Estimated by a model fitted to DFT

Task: estimate the ML-r2SCAN+rVV10 result for IrO₂(110) (P4₂/mnm) grown on W₂C(111) (Pbcn).
Answer: separation work 4.2 J m⁻²